Surrogate-model predictions

Si, pair made of the Mn interstitial and the Fe interstitial | ML-estimated HSE06 | binding energy (positive if they attract) (between neutral defects) 0.57 eV
zinc-blende GaAs (F-43m), B on Ga's site next to Na on Ga's site | estimated HSE06 | binding energy (positive if they attract) (B_Ga(0) + Na_Ga(-1) → B_Ga–Na_Ga(-1)) 0.36 eV
zinc-blende CdTe (F-43m), As on Te's site next to Be on Cd's site | estimated HSE06 | binding energy (positive if they attract) (between neutral defects) 0.06 eV
cubic diamond (C), pair made of the K interstitial and a substitutional O dopant | ML-predicted HSE06 | binding energy (positive if they attract) (O_C(-2) + K_i(+1) → O_C–K_i(-1)) 5.13 eV
monoclinic HfO₂ (No. 14), pair made of a Si substitutional on Hf and an Ag substitutional on Hf | ML-estimated HSE06 | binding energy (positive if they attract) (Ag_Hf(-3) + Si_Hf(0) → Ag_Hf–Si_Hf(-3)) 0.99 eV
2H-MoS2 (P63/mmc), K on Mo's site next to Ti on Mo's site | surrogate HSE06 | binding energy (positive if they attract) (between neutral defects) 1.32 eV
baddeleyite (ZrO₂), pair made of a Ni substitutional on Zr and a N substitutional on O | ML-estimated HSE06 | binding energy (positive if they attract) (Fermi level at the host's own trapped hole's level) 1.53 eV
wurtzite AlN (P63mc), Sc on Al's site next to Zr on Al's site | ML-HSE06 | binding energy (positive if they attract) (Sc_Al(0) + Zr_Al(+1) → Sc_Al–Zr_Al(+1)) 0.01 eV
GaN, pair made of an Y substitutional on Ga and a F substitutional on N | ML-estimated HSE06 | binding energy (positive if they attract) (between neutral defects) 0.8 eV
beta-Ga2O3 (C2/m), Mo on Ga's site next to Ta on Ga's site | estimated HSE06 | binding energy (positive if they attract) (Mo_Ga(+2) + Ta_Ga(+2) → Mo_Ga–Ta_Ga(+4)) -1.3 eV
bixbyite In₂O₃ (No. 206), pair made of a native O interstitial and an In-site vacancy | ML-HSE06 | binding energy (positive if they attract) (v_In(+1) + O_i(+1) → v_In–O_i(+2)) 1.84 eV
cubic BN, pair made of the Li interstitial and a La substitutional on B | ML-HSE06 | binding energy (positive if they attract) (La_B(0) + Li_i(+1) → La_B–Li_i(+1)) 0.79 eV
rhombohedral perovskite LaAlO₃, pair made of antisite O on the La sublattice and a Ge substitutional on Al | ML-predicted HSE06 | binding energy (positive if they attract) (Ge_Al(+1) + O_La(-5) → Ge_Al–O_La(-4)) 0.96 eV
anatase TiO₂ (No. 141), pair made of the C interstitial and a Mg substitutional on Ti | ML-HSE06 | binding energy (positive if they attract) (between neutral defects) 5.48 eV
4H-SiC (P63mc), Se on Si's site next to a vacancy of Si | ML-predicted HSE06 | binding energy (positive if they attract) (Se_Si(+2) + v_Si(0) → Se_Si–v_Si(+2)) 0.38 eV
2H-WSe₂, pair made of a Mo substitutional on W and a Ba substitutional on W | ML-predicted HSE06 | binding energy (positive if they attract) (Fermi level at the valence band's top) 0.09 eV
InP, pair made of an Y substitutional on In and a Cu substitutional on In | ML-HSE06 | binding energy (positive if they attract) (Cu_In(-2) + Y_In(0) → Cu_In–Y_In(-2)) 0.05 eV
HfZrO4 (Pc), Mg on Zr's site next to Ti on Zr's site, an ordered alloy | ML-predicted HSE06 | binding energy (positive if they attract) (Mg_Zr(-2) + Ti_Zr(0) → Mg_Zr–Ti_Zr(-2)) 0.18 eV
β-Si3N4 (P63/m), Mn on Si's site next to Sr on Si's site | estimated HSE06 | binding energy (positive if they attract) (Mn_Si(0) + Sr_Si(-2) → Mn_Si–Sr_Si(-2)) 0.57 eV
cubic BAs (F-43m), Be on B's site next to F on As's site | ML-predicted HSE06 | binding energy (positive if they attract) (Fermi level at the conduction band's bottom) 0.84 eV
sinoite (Si₂N₂O), pair made of the Li interstitial and a Zn substitutional on Si | ML-HSE06 | binding energy (positive if they attract) (Fermi level at mid-gap) 2.18 eV
AlAs, pair made of a Cl substitutional on As and a Cd substitutional on Al | ML-estimated HSE06 | binding energy (positive if they attract) (Cd_Al(-1) + Cl_As(+2) → Cd_Al–Cl_As(+1)) 1.25 eV
α-Al2O3 (R-3c), interstitial H next to interstitial Na | estimated HSE06 | binding energy (positive if they attract) (H_i(-1) + Na_i(-1) → H_i–Na_i(-2)) 0.25 eV
alpha-quartz GeO₂ (No. 152), pair made of a Li substitutional on Ge and a Ba substitutional on Ge | ML-HSE06 | binding energy (positive if they attract) (Ba_Ge(0) + Li_Ge(-1) → Ba_Ge–Li_Ge(-1)) 3.58 eV
bromellite (BeO), pair made of the Cl interstitial and the C interstitial | estimated HSE06 | binding energy (positive if they attract) (C_i(0) + Cl_i(-1) → C_i–Cl_i(-1)) 2.77 eV
wurtzite ZnO (P63mc), interstitial Zn next to interstitial Zn | estimated HSE06 | binding energy (positive if they attract) (Fermi level at the conduction band's bottom) -0.53 eV
Cu₂O (No. 224), pair made of a Cu-site vacancy and a Mo substitutional on Cu | ML-predicted HSE06 | binding energy (positive if they attract) (Mo_Cu(+1) + v_Cu(-1) → Mo_Cu–v_Cu(0)) 0.74 eV
low quartz (SiO₂), pair made of the Cr interstitial and a Nb substitutional on Si | ML-predicted HSE06 | binding energy (positive if they attract) (Nb_Si(0) + Cr_i(+1) → Nb_Si–Cr_i(+1)) 1.04 eV
tungstenite (WS₂) (No. 194), pair made of a Se substitutional on S and a C substitutional on W | ML-HSE06 | binding energy (positive if they attract) (Fermi level at the valence band's top) 0.14 eV
MgO, pair made of a Sc substitutional on Mg and a La substitutional on Mg | estimated HSE06 | binding energy (positive if they attract) (between neutral defects) 0.62 eV
InGaZnO₄ (No. 10), pair made of an In-site vacancy and a Ca substitutional on Zn, ordered alloy | ML-predicted HSE06 | binding energy (positive if they attract) (Ca_Zn(0) + v_In(0) → Ca_Zn–v_In(0)) 0.38 eV
diamond-cubic Ge (Fd-3m), Ga on Ge's site next to interstitial vanadium (V, which isn't a vacancy) | estimated HSE06 | binding energy (positive if they attract) (Ga_Ge(-1) + vanadium_i(+2) → Ga_Ge–vanadium_i(+1)) 0.8 eV